Surrogate-model predictions

ML-estimated r²SCAN+rVV10 gives the phosphorus(010)/hexagonal boron nitride (0001) interface a separation work of 0.34 J/m².

ML-estimated r²SCAN+rVV10 predicts that the iron(110)/zirconium dihydride (112) interface has a separation work of 2.87 J/m².

ML-estimated r²SCAN+rVV10 predicts that the tantalum diantimonide (20-1)/SrMg$_{2}$N$_{2}$(10-11) interface (remark: this method failed a lab check: work of separation) has a separation work of 1.03 J/m².

ML-estimated r²SCAN+rVV10 gives F-43m AlAs(110) on I-42d AgGaS2(103) a separation work of 0.9 J/m².

ML-estimated r²SCAN+rVV10 gives the Ti$_{5}$Al$_{2}$C$_{3}$(0001)/Hf$_{5}$Te$_{4}$(100) interface a separation work of 1.81 J/m².

ML-estimated r²SCAN+rVV10 predicts that the TmAu(110)/trigonal silica(10-10) interface (remark: this method failed a lab check: work of separation) has a separation work of 3.12 J/m².

ML-estimated r²SCAN+rVV10 gives the niobium phosphide (103)/lead chloride (100) interface (remark: this method failed a lab check: work of separation) a separation work of 0.55 J/m².

ML-estimated r²SCAN+rVV10 gives the cobalt monosilicide (110)/technetium(10-10) interface a separation work of 4.31 J/m².

ML-estimated r²SCAN+rVV10 predicts that P63/mmc Tm(0001) on F-43m InSb(110) (remark: this method failed a lab check: work of separation) has a separation work of 2.12 J/m².

ML-estimated r²SCAN+rVV10 gives the ruthenium dioxide (110)/Ti$_{5}$Se$_{4}$(110) interface a separation work of 2.43 J/m².

ML-estimated r²SCAN+rVV10 gives the iron palladium (001)/chromium dioxide (101) interface a separation work of 3.36 J/m².

ML-estimated r²SCAN+rVV10 predicts that the molybdenum(110)/gallium antimonide (110) interface (remark: this method failed a lab check: work of separation) has a separation work of 2.62 J/m².

ML-estimated r²SCAN+rVV10 predicts that the silver(100)/tin monosulfide (100) interface (remark: this method failed a lab check: work of separation) has a separation work of 0.88 J/m².

ML-estimated r²SCAN+rVV10 predicts that zinc(0001) on Sr-terminated strontium zirconate (010) (orthorhombic perovskite structure) (remark: this method failed a lab check: a work of adhesion's change between two substrates) has an ideal work of separation (W$_{sep}$) of 0.92 J/m².

ML-estimated r²SCAN+rVV10 predicts that Pm-3m LaZn(100) on Pm-3m BaSnO3(100) (remark: this method failed a lab check: work of separation) has a separation work of 3.4 J/m².

ML-estimated r²SCAN+rVV10 gives the titanium(10-11)/copper gallium sulfide (101) interface (remark: this method failed a lab check: work of separation) a separation work of 3.04 J/m².